Surrogate-model predictions

ML-estimated HSE06 run on In0.5Ga0.5As, with In and Ga in alternate (001) planes (the real alloy is mostly random), single Na atom replacing In as a nearest neighbour of Al on the Ga sublattice finished: binding energy (positive if they attract) (Al_Ga(0) + Na_In(0) → Al_Ga–Na_In(0)) = 0.03 eV
ML-predicted HSE06 run on zinc-blende BN, first-neighbour pair formed by a single Cl interstitial and the Li interstitial (remark: shallow levels aren't counted) finished: +1/0 level relative to the VBM = 3.32 eV
estimated HSE06 run on tetragonal rutile SnO2, one Si atom in place of a host O atom directly beside substitutional Ga on the Sn site (remark: shallow levels aren't counted) finished: +5/+3 thermodynamic level (from VBM) = 1.47 eV
ML-HSE06 run on alpha-quartz SiO2, Y substituting for Si with the Si monovacancy as its nearest neighbour finished: association energy for Y_Si(+1) + v_Si(0) → Y_Si–v_Si(+1) = 4.04 eV
ML-HSE06 run on 4H-SiC, interstitial Mn atom paired with B at a site normally held by Si at nearest-neighbour distance finished: binding energy, neutral complex from neutral partners = 3.61 eV
ML-estimated HSE06 run on m-HfO2, Fe at an interstitial site in the first coordination shell of Sn on the Hf sublattice (remark: shallow levels aren't counted) finished: ε(0/-2) − E_V = 4.46 eV
surrogate HSE06 run on α-Al2O3, complex of a Si atom occupying an Al site and Sr in place of one Al atom (remark: shallow levels aren't counted) finished: +2/+1 level relative to the VBM = 0.48 eV
estimated r2SCAN run on ZnSe, P atom at an interstitial site [-1], zinc-blende finished: migration barrier = 0.81 eV
ML-predicted HSE06 run on YF3 in Pnma, Ni migration by the interstitial mechanism, orthorhombic, charge +3 finished: migration barrier = 1.88 eV
ML-predicted r2SCAN run on Ge, interstitially diffusing P in charge state +1, diamond-cubic finished: diffusion barrier = 0.41 eV
surrogate HSE06 run on bixbyite In2O3, Li_i defect and one H atom in an interstitial position side by side finished: neutral complex dissociation energy = -0.22 eV
ML-r2SCAN run on ZrSiO4, +2 state of S on O moving with a neighbouring V_O, zircon-type finished: migration barrier = 2.34 eV
surrogate HSE06 run on HfZrO4 in Pc, B on Hf's site next to Y on Zr's site, an ordered alloy (remark: shallow levels aren't counted) finished: distance of the 0/-2 level below the conduction band = 4.15 eV
estimated HSE06 run on bixbyite Y2O3, nearest-neighbour configuration of a single La atom replacing Y and an extra Fe atom between lattice sites finished: pair binding energy for a Fermi level at the conduction band's bottom = 0.17 eV
estimated HSE06 run on wurtzite GaN, nearest-neighbour pair of Ge substituting for Ga and an extra Cu atom between lattice sites finished: binding energy for Ge_Ga(+1) + Cu_i(-1) → Ge_Ga–Cu_i(0) = 0.78 eV
surrogate HSE06 run on zinc-blende AlAs in F-43m, nearest-neighbour pair of a single S atom replacing As and K at an interstitial site finished: binding energy when E_F lies at the conduction band's bottom = 0.13 eV